Machine-learning estimates, not calculations

Compound; Functional; Remark; Work of separation [J/m²]
P63/mmc K3As(0001) on P63mc ZnO(11-20); ML-predicted r²SCAN+rVV10; -; 0.75
R-3m HgIn(11-20) on Fd-3m Fe3O4(100); ML-predicted r²SCAN+rVV10; -; 1.06
Zn(0001) deposited on Pd2Si(0001) (Fe2P structure); ML-predicted r²SCAN+rVV10; this method has passed no lab check, and failed one on pairs that react; 2.09
rhombohedral BaTiO3(11-20) deposited on cubic BaZrO3(100); ML-predicted r²SCAN+rVV10; -; 1.29
tetragonal YB4(001) deposited on cubic Cs2SnCl6(100); ML-predicted r²SCAN+rVV10; this method failed a lab check: work of separation; 0.65
α-Ti3AlC2(0001) deposited on monoclinic BiVO4(11-1); ML-predicted r²SCAN+rVV10; this method failed a lab check: work of separation; 3.5
Pnma CaSnO3(010) on Fm-3m Na2O(110); ML-predicted r²SCAN+rVV10; -; 2.03
cubic Cu3Au(110) deposited on cubic LaAlO3(110); ML-predicted r²SCAN+rVV10; this method failed a lab check: work of separation; 1.51
α-Al(111) deposited on CrB-type NiB(111); ML-predicted r²SCAN+rVV10; -; 2.55
orthorhombic YGe(111) deposited on cubic Fe(110); ML-predicted r²SCAN+rVV10; -; 2.85
C-type Dy2O3(110) deposited on tetragonal Si3Ge(112) [diamond structure (110)]; ML-predicted r²SCAN+rVV10; -; 2.04
I4/mmm MoSi2(101) on I4/mcm Hf2Si(101); ML-predicted r²SCAN+rVV10; -; 3.85
Pd(001) deposited on GaN(11−20) (wurtzite structure); ML-predicted r²SCAN+rVV10; this method failed its lab check; 2.3
A15 Nb3Te(111) deposited on fcc Co(111); ML-predicted r²SCAN+rVV10; -; 3.53
tetragonal TiAl(101) deposited on cubic TbHg(100); ML-predicted r²SCAN+rVV10; -; 2.75
trigonal TiS2(0001) deposited on orthorhombic PdS2(001); ML-predicted r²SCAN+rVV10; -; 0.32